formula & space group & system & method & remark & result \\
\hline
vanadia & P21/c, No. 14 & - & ML-r²SCAN+rVV10 & without LO-TO splitting & highest optical phonon frequency at Γ 1082 1/cm \\
a-Si28.7Sc5.4Al4.7O38.6N22.6 & - & - & ML-DFT-r2SCAN & a learned potential made the glass & ΔE_form -2.27 eV/atom \\
indium titanate & Pnma, No. 62 & Ni-on-In substitution (Ni_{In}) & ML-r²SCAN with HSE06 band edges & further charges may be stable & charge-state transition level (+/0) referenced to the VBM 1.29 eV \\
amorphous boron strontium phosphorus oxide (B0.7Sr0.16P0.14O1.56) & - & - & ML-DFT-r2SCAN & a learned potential made the glass & dielectric constant κ (static) 5.57 \\
Bi2F7 & P21/m, No. 11 & - & ML-r²SCAN+rVV10 & - & estimated electronic band gap 2.30 eV \\
La4Sn & I41/amd & - & ML-DFT-r2SCAN & - & formation energy from the elements -0.42 eV/atom \\
Pt2MgSnSe2S2 & C2, No. 5 & Zn at an interstitial site (Zn_{i}) & an ML model of the study of a defect (r²SCAN, against HSE06's band edges) & further charges may be stable & energy of formation of the defect with the Fermi energy at the gap centre, in the growth limit that favours it 1.86 eV \\
fcc metallic rhodium & - & isolated Ge impurity & ML-DFT-r2SCAN & - & solution energy relative to the elemental solute -0.80 eV \\